Compound, Theory, Remark, n-type Schottky barrier [eV]
Re2P/Ge (111) Schottky contact, ML-r2SCAN with HSE06 band edges, this method failed a lab check, 0.6
Zr2Ag/N-terminated diamond (100) Schottky contact, ML-r2SCAN with HSE06 band edges, this method failed a lab check, 3.6
Ni on 4H-SiC(000-1), ML-r2SCAN with HSE06 band edges, this method failed a lab check, 1.3
VGe2/AlP (001) Schottky contact, ML-r2SCAN with HSE06 band edges, this method failed a lab check, 0.7
Ta2Ni/diamond (110) Schottky contact, ML-r2SCAN with HSE06 band edges, this method failed a lab check, 4.3
Re/F-terminated diamond (100) Schottky contact, ML-r2SCAN with HSE06 band edges, this method failed a lab check, 1.5
Pt2Sn3/c-BN (001) Schottky contact, ML-r2SCAN with HSE06 band edges, this method failed a lab check, 3.3
TiAl3/ZnO (000-1) Schottky contact, ML-r2SCAN with HSE06 band edges, this method failed a lab check, -0.1
TaIr on InAlAs2(001), ML-r2SCAN with HSE06 band edges, this method failed a lab check, 0.5
Zr2Ni on Ge(110), ML-r2SCAN with HSE06 band edges, this method failed a lab check, 0.6
Er/ZnO (0001) Schottky contact, ML-r2SCAN with HSE06 band edges, this method failed a lab check; 4f levels left out, 0.1
Nb4N5/GaAs (110) Schottky contact, ML-r2SCAN with HSE06 band edges, this method failed a lab check, 0.7
IrGa/GaAs (100) Schottky contact, ML-r2SCAN with HSE06 band edges, this method failed a lab check, 0.6
ScGa/AlGaN2 (0001) Schottky contact, ML-r2SCAN with HSE06 band edges, this method failed a lab check, 1.1
TaPd3/Si (100) Schottky contact, ML-r2SCAN with HSE06 band edges, this method failed a lab check, 0.6
Ti3Pt5/GaN (10-10) Schottky contact, ML-r2SCAN with HSE06 band edges, this method failed a lab check, 0.7
Ta3Sn/InGaAs2 (001) Schottky contact, ML-r2SCAN with HSE06 band edges, this method failed a lab check, 0.0
Ti3Ir/4H-SiC (000-1) Schottky contact, ML-r2SCAN with HSE06 band edges, this method failed a lab check, 1.1
"NbNi3/Si (100) Schottky contact, with Bi segregation", ML-r2SCAN with HSE06 band edges, this method failed a lab check, 0.4
Ti2N/Ga2AsP (001) Schottky contact, ML-r2SCAN with HSE06 band edges, this method failed a lab check, 1.0
GdSi/GaN (000-1) Schottky contact, ML-r2SCAN with HSE06 band edges, this method failed a lab check; 4f levels left out, 0.7
Ta2Ni/BeTe (001) Schottky contact, ML-r2SCAN with HSE06 band edges, this method failed a lab check, 2.1
CoAl on F-terminated diamond(111), ML-r2SCAN with HSE06 band edges, this method failed a lab check, 0.8
Nb4N5/4H-SiC (000-1) Schottky contact, ML-r2SCAN with HSE06 band edges, this method failed a lab check, 1.6